# Values estimated by a neural network for possibly hypothetical materials (not simulated directly)

crystal  space group  functional  result
Mn2AuTaO6  P1  ML-HSE06  electronic polarisability 18.0 Å³ per formula unit
ThCr₃AgSn₂Ru₁₅  I4mm  ML-r²SCAN  states at Fermi level with spin-orbit coupling 0.75 per eV per atom
In₆Ge₃PRh₄  C2/m  ML-r²SCAN  reflectance (550 nm) 53.9 %
FeNbZn₂  P6₃/mcm  ML-r²SCAN  permittivity at 633 nm (ε1) 0.6
C₁₅H₁₆AlRh₃O  P1̄  ML-r2SCAN + SOC  conduction spin splitting 0.0 meV
Ca₃Y₉Co₂₀  P4/mmm  ML-r²SCAN  resistivity times mean free path 32.1 ×10⁻¹⁶ Ω m²
K₂Mg₃TeO₈  R3  ML-r2SCAN+U  density 3.45 g/cm³
SrSc₅In₃  P6₃/mcm  ML-r²SCAN  highest plasma frequency 2.44 eV